# Surrogate-model predictions for materials that may not exist (not simulated directly)

Calculations on the Ta(110)–spinel-structured ZnAl$_2$O$_4$(001) interface with ML-r²SCAN+rVV10 (remark: this method failed a lab check) yield an ideal work of separation of 1.49 J/m^2.
Calculations on the Li(110)–β-YF3-structured YF$_3$(010) interface with ML-r²SCAN+rVV10 (remark: this method failed a lab check) yield an ideal work of separation of 0.47 J/m^2.
With ML-r²SCAN+rVV10, we obtain for the CoAl(110)–thortveitite-structured Y$_2$Si$_2$O$_7$(110) interface (remark: this method failed a lab check) an ideal work of separation of 1.04 J/m^2.
With ML-r²SCAN+rVV10, we obtain for Co(0001) on BaF2(111) (fluorite structure) (remark: this method failed a lab check) an ideal work of separation of 0.55 J/m^2.
Calculations on the CuAu(101)–BaO-terminated cubic perovskite-structured BaSnO$_3$(001) interface with ML-r²SCAN+rVV10 (remark: this method failed a lab check) yield an ideal work of separation of 0.72 J/m^2.
Calculations on the Ir(111)–zinc blende-structured BP(110) interface with ML-r²SCAN+rVV10 (remark: this method failed a lab check) yield an ideal work of separation of 3.35 J/m^2.
With ML-r²SCAN+rVV10, we obtain for the Be(0001)–BN(110) (zinc blende type) interface (remark: this method failed a lab check) an ideal work of separation of 1.37 J/m^2.
With ML-r²SCAN+rVV10, we obtain for the Mg(0001)–lithium niobate-structured LiTaO$_3$(11−20) interface (remark: this method failed a lab check) an ideal work of separation of 1.04 J/m^2.
With ML-r²SCAN+rVV10, we obtain for the Ga(010)–CrB-structured NbB(111) interface (remark: this method failed a lab check) an ideal work of separation of 2.85 J/m^2.
Calculations on the Li(110)–rutile-structured IrO$_2$(100) interface with ML-r²SCAN+rVV10 (remark: this method failed a lab check) yield an ideal work of separation of 4.28 J/m^2.
With ML-r²SCAN+rVV10, we obtain for the Ag(001)–orthorhombic perovskite-structured CaZrO$_3$(001) interface (remark: this method failed a lab check) an ideal work of separation of 0.84 J/m^2.
With ML-r²SCAN+rVV10, we obtain for the Pt$_3$Sn(111)–ζ-Fe2N-structured Mo$_2$C(101) interface (remark: this method failed a lab check) an ideal work of separation of 3.57 J/m^2.
Calculations on the Pd(001)–rock salt-structured NbC(110) interface with ML-r²SCAN+rVV10 (remark: this method failed a lab check) yield an ideal work of separation of 4.31 J/m^2.
Calculations on the Sr(001)–rutile-structured RuO$_2$(110) interface with ML-r²SCAN+rVV10 (remark: this method failed a lab check) yield an ideal work of separation of 3.24 J/m^2.
Calculations on the Fe(110)–spinel-structured ZnGa$_2$O$_4$(001) interface with ML-r²SCAN+rVV10 (remark: this method failed a lab check) yield an ideal work of separation of 1.63 J/m^2.
With ML-r²SCAN+rVV10, we obtain for Ga(010) on ScN(001) (rock salt structure) (remark: this method failed a lab check) an ideal work of separation of 1.11 J/m^2.
With ML-r²SCAN+rVV10, we obtain for Ag(001) on Mg-ended MgB2(0001) (aluminium diboride structure) (remark: this method failed a lab check) an ideal work of separation of 2.24 J/m^2.
With ML-r²SCAN+rVV10, we obtain for Re(0001) on HfGeO4(112) (scheelite structure) (remark: this method failed a lab check) an ideal work of separation of 2.17 J/m^2.
Calculations on the Mg(0001)–MnP-structured NiSi(011) interface with ML-r²SCAN+rVV10 (remark: this method failed a lab check) yield an ideal work of separation of 2.10 J/m^2.
Calculations on the Zn(0001)–β-NaFeO2-structured MgSiN$_2$(010) interface with ML-r²SCAN+rVV10 (remark: this method failed a lab check) yield an ideal work of separation of 1.00 J/m^2.
Calculations on the Au(111)–anti-rutile-structured Ti$_2$N(101) interface with ML-r²SCAN+rVV10 (remark: this method failed a lab check) yield an ideal work of separation of 3.07 J/m^2.
With ML-r²SCAN+rVV10, we obtain for the Cd(0001)–HfO$_2$(−111) (baddeleyite type) interface (remark: this method failed a lab check) an ideal work of separation of 0.56 J/m^2.
With ML-r²SCAN+rVV10, we obtain for the K(110)–rock salt-structured NaCl(110) interface (remark: this method failed a lab check) an ideal work of separation of 0.24 J/m^2.
With ML-r²SCAN+rVV10, we obtain for Bi(0001) on CeO2(111) (fluorite structure) (remark: this method failed a lab check) an ideal work of separation of 0.38 J/m^2.